CdZr electrode on a-ZrO2
functional: ML-r²SCAN
remark: a learned potential made the glass
unrelaxed work of separation: 2.2 J/m²

Cu2NiIn (#31)
functional: ML-HSE
estimated band gap: 0.0 eV

Y4Nb3Ni30As23 (Pmm2)
functional: ML-PBEsol with spin–orbit coupling
resistivity at 300 K: 110 μΩ cm

magnesium oxide (100)/tetragonal germanium dioxide (110) interface
functional: ML-r²SCAN+rVV10 with HSE06 band edges
valence offset (film less substrate): 1.4 eV

CaLiSbOSe2 (Cmc21)
functional: ML-r²SCAN
estimated band gap: 1.4 eV

Si5O(PO4)6 (silicon oxide phosphate) (#148), aluminum incorporated on the silicon sublattice (AlSi)
functional: ML-DD-RSH-CAM
remark: further charges may be stable
transition level above valence band (0/-1): 2.8 eV

AuIn2 on Cd2SeTe(110)
functional: ML-r²SCAN
interface energy: 0.5 J/m²

C9H10ClNO3 (#9)
functional: ML-HSE
estimated band gap: 4.0 eV

MgAg6Sb (#123)
functional: ML-HSE
estimated band gap: 0.0 eV

Pb8Zn(AlO3)6 (#148)
functional: ML-r²SCAN
energy of formation: -2.2 eV per atom

W3Al electrode on a-ZrO2
functional: ML-r²SCAN
remark: a learned potential made the glass
unrelaxed work of separation: 2.7 J/m²

HoOF (R-3m), F vacancy
functional: ML-r²SCAN with HSE06 band edges
remark: further charges may be stable; 4f levels left out
transition level above valence band (0/-1): 5.8 eV

Ac2Ag2O2TeS (#99), sulfur vacancy (VS)
functional: ML-r²SCAN with HSE06 band edges
remark: further charges may be stable
transition level above valence band (+1/0): 0.4 eV

LaNi3–H-terminated diamond(110) interface
functional: ML-r²SCAN
interface energy: 0.0 J/m²

CdGaPS (#29), fluorine incorporated on the sulfur sublattice (FS)
functional: ML-r²SCAN+rVV10 with HSE06 band edges
remark: further charges may be stable
transition level above valence band (+1/0): 1.9 eV

ScNa3S3 (#148)
functional: ML-r²SCAN
hole mass: 1.7 m_e